Machine-learning estimates (not simulated directly).

VP on β-Ga2O3(100) by ML-r²SCAN with HSE06 band edges (remark: this method failed a lab check) => n-type Schottky barrier height 0.49 eV
MoAl5–O-terminated diamond(111) interface by ML-r²SCAN with HSE06 band edges (remark: this method failed a lab check) => n-type Schottky barrier height 2.90 eV
Ni2In3–Ge(111) interface by ML-r²SCAN with HSE06 band edges (remark: this method failed a lab check) => n-type Schottky barrier height 0.64 eV
YTe on Ge(110) by ML-r²SCAN with HSE06 band edges (remark: this method failed a lab check) => n-type Schottky barrier height 0.65 eV
PtTe2–4H-SiC(0001) interface by ML-r²SCAN with HSE06 band edges (remark: this method failed a lab check) => n-type Schottky barrier height 0.93 eV
Gd–InAlAs2(110) interface by ML-r²SCAN with HSE06 band edges (remark: this method failed a lab check; 4f levels left out) => n-type Schottky barrier height 0.32 eV
TaV2–Si(110) interface, with interfacial Sr by ML-r²SCAN with HSE06 band edges (remark: this method failed a lab check) => n-type Schottky barrier height 0.32 eV
Hf3Ge2–ZnO(10-10) interface by ML-r²SCAN with HSE06 band edges (remark: this method failed a lab check) => n-type Schottky barrier height -0.25 eV
CaAu5–β-Ga2O3(001) interface by ML-r²SCAN with HSE06 band edges (remark: this method failed a lab check) => n-type Schottky barrier height 0.40 eV
Rh2P–GaAs(110) interface by ML-r²SCAN with HSE06 band edges (remark: this method failed a lab check) => n-type Schottky barrier height 0.58 eV
Pt3Sn–Si(110) interface by ML-r²SCAN with HSE06 band edges (remark: this method failed a lab check) => n-type Schottky barrier height 0.66 eV
NbIr on Si(001) by ML-r²SCAN with HSE06 band edges (remark: this method failed a lab check) => n-type Schottky barrier height 0.49 eV
Ti2Pd3 on diamond(001) by ML-r²SCAN with HSE06 band edges (remark: this method failed a lab check) => n-type Schottky barrier height 3.93 eV
CaAl2–diamond(110) interface by ML-r²SCAN with HSE06 band edges (remark: this method failed a lab check) => n-type Schottky barrier height 4.19 eV
V3Rh–InGaP2(110) interface by ML-r²SCAN with HSE06 band edges (remark: this method failed a lab check) => n-type Schottky barrier height 0.81 eV
RuAl–ZnTe(110) interface by ML-r²SCAN with HSE06 band edges (remark: this method failed a lab check) => n-type Schottky barrier height 1.21 eV